Estimates, from a fitted model

For each compound: ML-estimated forbidden gap [eV]; ML-estimated energy of formation [eV/atom]; ML-estimated bulk modulus [GPa]; ML-estimated thermal conductivity λ [W/(cm K)]; ML-estimated characteristic Debye temperature [K]
SbSe3Tl3 [P2_13, cubic] | 1.2, -0.35, 19, 0.00304, 107
Sr0.95Eu0.05Te | 3.2, -1.99, 37, 0.0310, 202
FeSb2Se3.96S0.04Cl | 0.9, -0.41, 29, 0.0094, 177
Ba6Nb2P6Br2O25 | 3.7, -2.99, 53, 0.0175, 328
LaMn2H7Zn | 1.8, -0.32, 60, 0.0336, 421
CsAlCdSe3 | 2.9, -1.15, 21, 0.0064, 156
AgGa(GeS3)2 | 2.8, -0.56, 35, 0.0098, 250
intermetallic FeGa2.9Al0.1 [P4_2/mnm, tetragonal] | 0.41, -0.22, 100, 0.0311, 411